Approximate values: calculated results with some random noise added.

Question: For N substituting for P at the In0.5Al0.5P/In0.5Ga0.5P(001) heterointerface (areal density 1.55 × 10¹⁴ cm⁻²), what is the interfacial segregation energy relative to bulk In0.5Ga0.5P in approximate r²SCAN? Answer: -0.58 eV.
System: Tl substituting for Ge or Si at the Si/Si0.75Ge0.25(001) interface (areal density 1.66 × 10¹⁴ cm⁻²) (remark: the alloy is an ordered stand-in); functional: approximate HSE; interfacial segregation energy relative to bulk Si0.75Ge0.25: -0.1 eV.
We report the approximate r²SCAN interfacial segregation energy relative to bulk Si0.75Ge0.25 for Mg in place of Ge or Si at the interface of Si on Si0.75Ge0.25(001) (0.83×10¹⁴ per cm²) (remark: the alloy is an ordered stand-in) as 0.0 eV.
Within approximate r²SCAN, the interfacial segregation energy relative to bulk Si0.5Ge0.5 for interstitial F at the Si0.5Ge0.5/Si(111) interface (areal density 1.95 × 10¹⁴ cm⁻²) (remark: the alloy is an ordered stand-in) comes to about 0.05 eV.
For reference, the approximate HSE interfacial segregation energy relative to bulk In0.5Ga0.5As for interfacial Ge occupying Ga or In lattice sites in the In0.5Ga0.5As/InP(001) heterostructure (areal density 1.43 × 10¹⁴ cm⁻²) is 0.05 eV.
Entry for interfacial Mg occupying Al or Ga lattice sites in the Al0.25Ga0.75N/GaN(0001) heterostructure (areal density 2.85 × 10¹⁴ cm⁻²): approximate r²SCAN interfacial segregation energy relative to bulk GaN = about -0.08 eV.
